Machine-learning estimates, not calculations

the hexagonal Zr(10-11)/orthorhombic YCuS2(100) interface was studied in estimated r2SCAN+rVV10 (remark: this method failed a lab check: work of separation), where its work of separation equals 1.87 J/m². Within estimated r2SCAN+rVV10, the tetragonal MnIr(110)/tetragonal Ti2N(210) interface is found to have a work of separation of 4.19 J/m². the hexagonal La(0001)/orthorhombic IrGe(101) interface was studied in estimated r2SCAN+rVV10, where its work of separation equals 3.38 J/m². Cmcm TiSi2(001) on I41/amd Sn(101) was studied in estimated r2SCAN+rVV10, where its work of separation equals 1.47 J/m². the hexagonal Mo2GaC(10-12)/zircon-type HfSiO4(110) interface was studied in estimated r2SCAN+rVV10 (remark: this method failed a lab check: work of separation), where its work of separation equals 1.02 J/m². P63/mmc Ta3AlC2(0001) on I4/mcm Hf2Si(101) was studied in estimated r2SCAN+rVV10, where its work of separation equals 4.46 J/m². Within estimated r2SCAN+rVV10, the tetragonal TaTe4(100)/cubic Ir(110) interface is found to have a work of separation of 1.99 J/m². the hexagonal Pt2B(0001)/1T-PtTe2(0001) interface was studied in estimated r2SCAN+rVV10, where its work of separation equals 1.8 J/m². Within estimated r2SCAN+rVV10, the rhombohedral InF3(10-14)/tetragonal Ba3SiO5(112) interface is found to have a work of separation of 1.17 J/m². the orthorhombic Sb2Se3(100)/cubic SiGe(110) interface was studied in estimated r2SCAN+rVV10, where its work of separation equals 0.97 J/m². P-31m Ta2N(10-10) on P42/mnm ZnF2(110) was studied in estimated r2SCAN+rVV10 (remark: this method failed a lab check: work of separation), where its work of separation equals 1.95 J/m². Within estimated r2SCAN+rVV10, the tetragonal Ba2Nb5O9(001)/hexagonal PtSb(10-10) interface is found to have a work of separation of 1.18 J/m².